Surrogate-model predictions

- CaCrO$_4$(100) with an ε-GaSe(0001) overlayer: ML-predicted r2SCAN+rVV10 W$_{sep}$ 0.3 J m⁻²
- trigonal SiO$_2$(10$\bar{1}$0) with a TlAgTe(100) overlayer: ML-predicted r2SCAN+rVV10 W$_{sep}$ 1.21 J m⁻²